Estimates for ideal, clean interfaces

Q: What does ML-predicted r2SCAN+rVV10 give for P-43m Cu3VS4(100) on I41/a CaMoO4(001)?
A: The interfacial work of separation is 0.8 J m⁻².

Q: What does ML-predicted r2SCAN+rVV10 give for Rh$_2$O$_3$(001) on top of Bi$_{12}$SiO$_{20}$(110)?
A: The interfacial work of separation is 1.2 J m⁻².

Q: What does ML-predicted r2SCAN+rVV10 give for Ni(110) on top of Th$_3$P$_4$(110) (remark: this method failed a lab check: work of separation)?
A: The interfacial work of separation is 3.4 J m⁻².

Q: What does ML-predicted r2SCAN+rVV10 give for Au(100) on top of GaAs(110) (remark: this method failed a lab check: work of separation)?
A: The interfacial work of separation is 1.4 J m⁻².

Q: What does ML-predicted r2SCAN+rVV10 give for PtGe(011) on top of MgB$_2$(10$\bar{1}$1)?
A: The interfacial work of separation is 2.1 J m⁻².

Task: estimate the ML-predicted r2SCAN+rVV10 result for RbAu(100) on top of PrOI(001).
Answer: interfacial work of separation 0.3 J m⁻²

Q: What does ML-predicted r2SCAN+rVV10 give for Cu(111) on TaB(111) (CrB structure) (remark: this method has passed no lab check, and failed one on pairs that react)?
A: The interfacial work of separation is 3.6 J m⁻².

Q: What does ML-predicted r2SCAN+rVV10 give for Pt(001)/LaGaO$_3$(100) (remark: this method failed a lab check: a work of adhesion's change between two substrates)?
A: The interfacial work of separation is 1.8 J m⁻².